compound; space group; functional; valence spin splitting coefficient α [eV Å]
AuAsO2; C2, monoclinic; ML-r2SCAN+SOC; 0.2148